Properties predicted by machine learning for possibly hypothetical materials

Within ML-r2SCAN with HSE06's shift, amorphous ZrO$_{2}$-Ta$_{2}$O$_{5}$-Y$_{2}$O$_{3}$ (molar ratio 67.5:29.8:2.6) (remark: a learned potential made the glass; this method failed a lab check) is found to have an estimated Tauc band gap of 4.82 eV.